Output of a DFT surrogate for real and hypothetical materials (not first-principles results)

Crystal, Symmetry, System, Method, Remark, Result
NiIn4Ca3Ge4 (11-20), P6_3/mmc, -, an ML model of the study of adsorption in HSE06 (starting from r2SCAN's structures), -, adsorption energy E_ads of CO calculated with the HSE06 hybrid functional -1.33 eV
Cu4Zn2SiGeS8, Pmn2_1, -, ML-r²SCAN, -, hole effective mass 0.99 m_0
KRbZn4In2F16, I422, -, ML-r²SCAN, -, formation energy -2.76 eV/atom
HfCuKSe3 (001), Cmcm, from the bulk band edges, ML-r2SCAN+rVV10, -, ionisation energy 4.51 eV
Mg3ZnO4, C2/m, -, ML-r²SCAN, -, estimated bandgap energy 3.89 eV
N-terminated Ti3AlN (001) (antiperovskite structure) covered by Sn (100), -, -, ML-r2SCAN+rVV10, this method failed a lab check, W_sep 1.58 J/m²
Rh2SrGe4, I4/mmm, -, ML-r²SCAN, -, modulus of elasticity in shear 45.3 GPa
amorphous (HfO2)0.58(TiO2)0.21(ZrO2)0.21, -, -, ML-r2SCAN+rVV10, a learned potential made the glass, mass density ρm 7.58 g/cm^3
Al2SeS2, Imm2, -, ML-r²SCAN, -, modulus of elasticity in shear 24.3 GPa
bilayer P2BiS2, -, -, ML-r2SCAN+rVV10, this method failed a lab check, work of separation W_sep 0.308 J/m²
amorphous La52Ga48 oxide, -, -, an ML model of a learned potential, -, ρ_mass 5.31 g/cm^3
In5Lu6BO18, P4_2mc, -, ML-r²SCAN, -, electronic dielectric permittivity εel (r2SCAN meta-GGA) 3.97